Estimates for ideal, clean interfaces

Task: estimate the surrogate r2SCAN+rVV10 result for hexagonal Nb5N6 (10-10) on top of orthorhombic GeAsSe (001) (remark: this method failed a lab check: work of separation).
Answer: work of separation 1.7 J/m²

Task: estimate the surrogate r2SCAN+rVV10 result for α-W (100) on top of NaCl-type ErAs (100).
Answer: work of separation 2.7 J/m²